Machine-learning estimates for known or invented materials (not calculations).

crystal; space group; system; method; remark; result
orthorhombic SmC₆N₉; Cmcm, No. 63; -; ML-r2SCAN; -; electron effective mass 1.31 m₀
orthorhombic Na₂LaPtSe₂O₁₂(1 0 0); Pna2₁, No. 33; -; ML-r2SCAN; -; surface energy σ 0.48 J m⁻²
Sn-In-W-O glass (cation ratio Sn:In:W = 54:25:21); -; -; ML-r2SCAN; a learned potential made the glass; ε(0) 14.8
PdTe₂–1L-ZrSe₃ interface; -; -; ML-r²SCAN+rVV10; -; energy per unit area to separate the interface into unrelaxed slabs 0.32 J m⁻²
tetragonal MgH₂ (101) with a cubic BeSe (110) overlayer, fit 2; -; -; ML-r²SCAN+rVV10 with HSE06 band edges; -; VBO (film relative to the substrate) 1.56 eV
amorphous Ge15Sb15Te70; -; -; ML-r²SCAN+rVV10; a learned potential made the glass; energy of formation 0.05 eV/atom
monoclinic Ta₈W₂Ru; C2/m, No. 12; neutral ruthenium vacancy, Ru-rich; ML-r2SCAN; -; ΔE_f 3.99 eV
Pm-3m ZrRu(111) on Imma Zn2SnO4(001) [spinel (100)], fit 2; -; -; ML-r²SCAN+rVV10 with HSE06 band edges; this method failed a lab check; n-type barrier height -0.16 eV
Ir (111) in contact with RhSi (110) (FeSi type); -; -; ML-r²SCAN+rVV10; this method failed a lab check; interfacial work of separation 3.91 J m⁻²
GaP/In₀.₂₅Al₀.₇₅As₀.₃₁₂₅Sb₀.₆₈₇₅, coherently strained to (001)-oriented AlSb; -; -; ML-HSE06 + SOC; this method failed a lab check; CBO (second layer relative to the first layer) 1.05 eV
Ni2CoSn; Fm-3m; (110) surface; ML-r2SCAN; -; surface energy σ 1.39 J m⁻²
triclinic Al₆Ga₃CuSe₅O₉; P1̄, No. 2; -; ML-r2SCAN; -; estimated VBM–CBM gap 1.45 eV
orthorhombic C₈H₄N₄O₂Pb; C222₁, No. 20; carbon vacancy hopping, ion charge: 2, path: the easiest; ML-r²SCAN on a learned potential's paths; -; migration energy ΔE_m 0.90 eV
orthorhombic Ca₅MnN₅; Pbcm, No. 57; -; ML-r2SCAN; -; formation energy -1.04 eV/atom
Cu3AsPO8; P-421m; -; ML-r²SCAN+U; -; formation energy -1.44 eV/atom
NiCu3; Pmmn; (001) surface; ML-r2SCAN; -; r²SCAN ΔE_ads(O) 0.51 eV
gallium-germanium-sulfur glass (9 at.% Ga, 29 at.% Ge and 62 at.% S); -; -; ML-HSE06; a learned potential made the glass; estimated energy gap excluding band tails 2.77 eV
rhombohedral KCeSe₂; R3̄m, No. 166; -; ML-r²SCAN+rVV10; without LO-TO splitting; highest Γ-point phonon frequency 171 1/cm
Sr (111) in contact with Sr-terminated SrHfO₃ (101) (orthorhombic perovskite type); -; -; ML-r²SCAN+rVV10; this method failed a lab check; interfacial work of separation 0.86 J m⁻²
tetragonal Mg₃AgAl₁₂; P4/mmm, No. 123; -; ML-r2SCAN; -; estimated VBM–CBM gap 0.00 eV
monoclinic Sr₂BiRhO₈; C2/c, No. 15; -; ML-HSE06; -; estimated VBM–CBM gap 1.71 eV
cubic RuAl (100)/monoclinic La₂Si₂O₇ (001) Schottky contact; -; -; ML-r²SCAN+rVV10 with HSE06 band edges; this method failed a lab check; n-type barrier height 3.14 eV
monoclinic Sr₃Ca₂Hf₂N₆; C2/c, No. 15; oxygen-for-nitrogen substitution; ML-DD-RSH-CAM; further charges may be stable; (0/+) defect level above the top of the valence band 2.84 eV
GdPtSbO6; P-1; (1-10) surface, from the bulk band edges; ML-r²SCAN+U; -; ionization energy 6.74 eV
monoclinic TlBCF₆; P2₁/c, No. 14; -; ML-r2SCAN; -; electron effective mass 1.51 m₀
InGaAs (In content 56.25%)/SiGe (Ge content 12.5%), coherently strained to (001)-oriented Si₀.₇₅Ge₀.₂₅; -; -; ML-HSE06 + SOC; this method failed a lab check; CBO (second layer relative to the first layer) -0.01 eV
fcc Au (100)/cubic Ca₃SnO (110) Schottky contact; -; -; ML-r²SCAN+rVV10 with HSE06 band edges; this method failed a lab check; n-type barrier height 0.67 eV
tetragonal Pt₃Ni₂ZnH₂; P4/mmm, No. 123; -; ML-PBEsol; -; shear modulus G 80 GPa
orthorhombic Sr₂YMnS₅; Cmc2₁, No. 36; -; ML-HSE06; -; estimated VBM–CBM gap 0.54 eV
InGaS3; R-3; (21-31) surface; ML-r²SCAN+rVV10; -; ionization energy 6.56 eV
monoclinic BiVO₄ (bismuth vanadate); C2/m, No. 12; (0 1 0) surface, from the bulk band edges; ML-r²SCAN+U; -; ionization energy 6.98 eV
orthorhombic Sr₄N₂O; Cmcm, No. 63; -; ML-HSE06; -; high-frequency dielectric constant ε_∞ 5.32